formula & symmetry & system & functional & remark & result \\
\hline
K3IF2 & C2/m & - & ML-r2SCAN & - & hole mass 4 m₀ \\
LaScP2O8 & R3 & - & ML-r2SCAN+U & - & effective mass of electrons 23 m₀ \\
Cs2S3 & Cmc21 & (010) surface & ML-r2SCAN+rVV10 & - & E$_{vac}$ − E$_{VBM}$ 3.1 eV \\
amorphous Al$_{0.61}$Ca$_{0.21}$Ba$_{0.18}$O$_{1.31}$ & - & - & ML-r2SCAN+rVV10 & a learned potential made the glass & energy of formation -3.3 eV atom⁻¹ \\
O5H10Ag2N4S2 & P2/c & - & ML-r2SCAN+rVV10 & - & hole mass 2.3 m₀ \\
C$_{12}$H$_{17}$OP & P2$_1$, monoclinic & - & ML-r2SCAN & - & formation enthalpy -0.2 eV atom⁻¹ \\
Sr$_4$Sm$_{15}$GeBi$_{10}$ & R32, rhombohedral & - & ML-r2SCAN & - & bulk modulus B 49 GPa \\
BST50 (110) [perovskite (100)]/CaMg$_2$As$_2$ (0001) & - & - & ML-r2SCAN+rVV10 & this method failed a lab check & ideal work of separation 1.5 J m⁻² \\
Rb2TlPaF8 & I-4m2 & - & ML-r2SCAN & - & effective mass of electrons 39 m₀ \\
Hf$_2$Sn$_2$C$_2$SCl$_3$ & P$\bar{3}$m1, trigonal & - & ML-r2SCAN & - & formation enthalpy -1.2 eV atom⁻¹ \\
Er$_2$Pu$_3$Cr$_2$Fe$_3$Si$_{10}$ & P2$_1$/m, monoclinic & (001) face & ML-r2SCAN & - & work function Φ 3.6 eV \\
YMnBaO4 & Imma & - & ML-r2SCAN+U & - & shear modulus of elasticity 55 GPa \\